About these data: all values are estimated by a machine-learned model of the named method and are neither calculated nor measured. Some random noise has been added.

The ML-estimated r2SCAN number for the relaxed work of separation of the V(110)-on-HfC(110) (rock salt type) interface carrying Mn at 7.7 atoms per nm² (remark: not checked against measurements) is 4.8 J m⁻².
Note that the ML-estimated r2SCAN+rVV10 relaxed work of separation (impurity left on the energetically preferred surface) for the Tl(0001)/TaSi₂(101̄1) (C40 type) interface with Cr at a coverage of 1.43 ML (remark: this method has passed no lab check, and failed one on pairs that react) is 1.71 J m⁻².
For the interface between Pt₃Sn(111) and CaF₂(111) (fluorite type) containing Cl at an areal density of 7.9 nm^-2 (remark: not checked against measurements), the impurity-modified work of separation at the ML-estimated r2SCAN level of theory is 0.0 J m⁻².
The value we adopt for the ML-estimated r2SCAN relaxed work of separation (cost per unit area of detaching the film, with the impurity on the more favourable face) of the CoAl(110)-on-V-terminated VB₂(0001) (aluminium diboride type) interface carrying Cr at an areal density of 14.2 nm^-2 (remark: not checked against measurements) is 4.7 J m⁻².
